Rough figures, taken from calculations and perturbed at random

According to approximate DFT-HSE06, Al on B's site next to Be on B's site in h-BN in P63/mmc has a pairing energy (positive if bound) for Al_B⁰ + Be_B⁻ → (Al_B-Be_B)⁻ of 0.15 eV. According to approximate DFT-HSE06, an oxygen–hafnium divacancy (v_O–v_Hf) in monoclinic HfO₂ (remark: the host may rearrange around v_Hf–v_O(+2); a lower state of v_Hf–v_O(+2) may be missing; v_Hf(+1) can rearrange into a lower defect; the host may rearrange around v_Hf(+1); a lower state of v_Hf(+1) may be missing) has a pairing energy (positive if bound) for Fermi level at the host's own trapped hole's level of -0.04 eV. At the approximate DFT-HSE06 level, the Sn-O pair (Sn_C–O_C) in C in No. 227 shows a pairing energy (positive if bound) for O_C²⁻ + Sn_C⁰ → (O_C-Sn_C)²⁻ of 5.21 eV. At the approximate DFT-r2SCAN level, interstitial Ru (Ruᵢ) diffusion in zinc blende CdTe (neutral, unpaired electrons: 2) (remark: The search reached its limit of time before it had tried every likely hop, so a lower path is likelier than usual) shows a 3D migration barrier of 0.52 eV.